Approximate values from a learned model for real and hypothetical materials (not calculations):

ML-r2SCAN run on CsXeF7 (P2_13, cubic) (remark: without LO-TO splitting) finished: highest optical phonon frequency at Γ = 566 1/cm
ML-r2SCAN run on K2Nb3SbO11 (R-3c, rhombohedral) (remark: without LO-TO splitting) finished: highest optical phonon frequency at Γ = 905 1/cm
ML-r2SCAN+rVV10 run on Ag2HgAtTeSe3 (Cm) (remark: without LO-TO splitting) finished: highest optical phonon frequency at Γ = 201 1/cm
ML-r2SCAN+rVV10 run on Al(NO3)2F (Fdd2, orthorhombic) (remark: without LO-TO splitting) finished: highest optical phonon frequency at Γ = 1674 1/cm
ML-r2SCAN run on In5GaF8 (I-4, tetragonal) (remark: without LO-TO splitting) finished: highest optical phonon frequency at Γ = 508 1/cm
ML-r2SCAN run on BaMnZn9Fe (P6/mmm, hexagonal) (remark: without LO-TO splitting) finished: highest optical phonon frequency at Γ = 259 1/cm
ML-r2SCAN run on CeRe4P12 (Im-3, cubic) (remark: without LO-TO splitting) finished: highest optical phonon frequency at Γ = 449 1/cm
ML-r2SCAN run on Mg2SeS (Pmc2_1, orthorhombic) (remark: without LO-TO splitting) finished: highest optical phonon frequency at Γ = 352 1/cm
ML-r2SCAN run on Co2FeSb (Fm-3m, cubic) (remark: without LO-TO splitting) finished: highest optical phonon frequency at Γ = 228 1/cm
ML-r2SCAN+rVV10 run on SrY4Se8 (R-3m, rhombohedral) (remark: without LO-TO splitting) finished: highest optical phonon frequency at Γ = 219 1/cm
ML-r2SCAN run on Ti2Sn3O10 (P2_1, monoclinic) (remark: without LO-TO splitting) finished: highest optical phonon frequency at Γ = 804 1/cm
ML-r2SCAN+U run on albertiniite (FeSO3·3H2O) (remark: without LO-TO splitting) finished: highest optical phonon frequency at Γ = 3626 1/cm
ML-r2SCAN run on Ag2InAl (Pmm2, orthorhombic) (remark: without LO-TO splitting) finished: highest optical phonon frequency at Γ = 241 1/cm
ML-r2SCAN+rVV10 run on Bi4S3Se3 (R3m, rhombohedral) (remark: without LO-TO splitting) finished: highest optical phonon frequency at Γ = 249 1/cm
ML-r2SCAN+U run on ludwigite-type Ni2AlO2(BO3) (remark: without LO-TO splitting) finished: highest optical phonon frequency at Γ = 1384 1/cm
ML-r2SCAN run on La6PdPbO12 (Cc) (remark: without LO-TO splitting) finished: highest optical phonon frequency at Γ = 573 1/cm
ML-r2SCAN+rVV10 run on Al3Si4Sb3 (C2, monoclinic) (remark: without LO-TO splitting) finished: highest optical phonon frequency at Γ = 454 1/cm
ML-r2SCAN run on Sr6Nb4V2O21 (P-1, triclinic) (remark: without LO-TO splitting) finished: highest optical phonon frequency at Γ = 938 1/cm
ML-r2SCAN run on ScMgRh4 (F-43m, cubic) (remark: without LO-TO splitting) finished: highest optical phonon frequency at Γ = 308 1/cm
ML-r2SCAN+rVV10 run on Sc3InS6 (I4_1/amd, tetragonal) (remark: without LO-TO splitting) finished: highest optical phonon frequency at Γ = 390 1/cm
ML-r2SCAN run on MgNb4O10 (I4/m) (remark: without LO-TO splitting) finished: highest optical phonon frequency at Γ = 812 1/cm
ML-r2SCAN+U run on UMoS6 (P1, triclinic) (remark: without LO-TO splitting) finished: highest optical phonon frequency at Γ = 510 1/cm
ML-r2SCAN run on SmGaC6 (P6_3mc, hexagonal) (remark: without LO-TO splitting) finished: highest optical phonon frequency at Γ = 2100 1/cm
ML-r2SCAN run on Ti15SiO32 (P1, triclinic) (remark: without LO-TO splitting) finished: highest optical phonon frequency at Γ = 891 1/cm
ML-r2SCAN run on In2SiO5 (P3212) (remark: without LO-TO splitting) finished: highest optical phonon frequency at Γ = 997 1/cm
ML-r2SCAN run on SrInGe (Pnma, orthorhombic) (remark: without LO-TO splitting) finished: highest optical phonon frequency at Γ = 181 1/cm
ML-r2SCAN run on MnBe7Sn8Sb16 (I-4) (remark: without LO-TO splitting) finished: highest optical phonon frequency at Γ = 459 1/cm
ML-r2SCAN+U run on PbMnTeO6 (P312, trigonal) (remark: without LO-TO splitting) finished: highest optical phonon frequency at Γ = 684 1/cm
ML-r2SCAN run on SrLaON (P4/mmm, tetragonal) (remark: without LO-TO splitting) finished: highest optical phonon frequency at Γ = 311 1/cm
ML-HSE06+D3 run on CaBiO2I (Pnma, orthorhombic) (remark: without LO-TO splitting) finished: highest optical phonon frequency at Γ = 587 1/cm
ML-r2SCANh run on KAlTe2 (I-42d, tetragonal) (remark: without LO-TO splitting) finished: highest optical phonon frequency at Γ = 341 1/cm
ML-r2SCAN run on W3Sb2O12 (R32, rhombohedral) (remark: without LO-TO splitting) finished: highest optical phonon frequency at Γ = 1032 1/cm